These calculated values have been blurred a little, so none is exact

crystal & system & theory & remark & location of ε(+1/-1) above the valence band edge [eV] \\
\hline
monoclinic HfO2 & S at a site normally held by O and the F_O substitutional defect on neighbouring sites & approximate HSE06 & a level of F_O–S_O may be missing & 5.09 \\